amorphous Si16.9Zr10B8.8Ca2.7O45.6N16 | ML-DFT-r2SCAN (remark: a learned potential made the glass) | static dielectric constant 9.4